Estimates for ideal, clean interfaces

According to ML-estimated r²SCAN+rVV10, a ScAl3(111)/PdCoO2(01-15) junction has a work of separation of 3.57 J/m².

According to ML-estimated r²SCAN+rVV10, a LiPb(10-11)/InSe(0001) [P-6m2] junction (remark: this method failed a lab check: work of separation) has a work of separation of 0.64 J/m².

According to ML-estimated r²SCAN+rVV10, a Pt2Ge(10-11)/RbBr(100) junction (remark: this method failed a lab check: work of separation) has a work of separation of 0.43 J/m².

At the ML-estimated r²SCAN+rVV10 level, a TaC(100)/AgAlS2(110) junction (remark: this method failed a lab check: work of separation) shows a work of separation of 0.91 J/m².

At the ML-estimated r²SCAN+rVV10 level, a TaB2(0001)/ScRh3(111) junction shows a work of separation of 5.38 J/m².

According to ML-estimated r²SCAN+rVV10, Fd-3m MgCu2(111) on Fm-3m BaF2(111) (remark: this method failed a lab check: work of separation) has a work of separation of 0.74 J/m².

At the ML-estimated r²SCAN+rVV10 level, a HfRu(100)/Pd(110) junction shows a work of separation of 5.74 J/m².

At the ML-estimated r²SCAN+rVV10 level, a Sn(100)/B6O(01-12) junction (remark: this method failed a lab check: work of separation) shows a work of separation of 1.99 J/m².

At the ML-estimated r²SCAN+rVV10 level, a Pt2Si(100)/LiI(100) junction (remark: this method failed a lab check: work of separation) shows a work of separation of 0.59 J/m².

At the ML-estimated r²SCAN+rVV10 level, a ThN(111)/NiSi(001) junction shows a work of separation of 3.34 J/m².

According to ML-estimated r²SCAN+rVV10, a TaGe2(0001)/KInTe2(100) junction (remark: this method failed a lab check: work of separation) has a work of separation of 1.11 J/m².

According to ML-estimated r²SCAN+rVV10, a PrMg2(111)/Pd(110) junction has a work of separation of 4.21 J/m².

At the ML-estimated r²SCAN+rVV10 level, Fm-3m Fe3Si(110) on I-42m Cu2ZnGeSe4(101) (remark: this method failed a lab check: work of separation) shows a work of separation of 2.09 J/m².

According to ML-estimated r²SCAN+rVV10, a ThN(100)/LaSeF(10-10) junction (remark: this method failed a lab check: work of separation) has a work of separation of 0.95 J/m².

According to ML-estimated r²SCAN+rVV10, Fd-3m HfW2(111) on Cmcm Zr3AlN(010) has a work of separation of 4.74 J/m².

According to ML-estimated r²SCAN+rVV10, I41md NbP(001) on P63/mmc AuSn(10-11) has a work of separation of 3.09 J/m².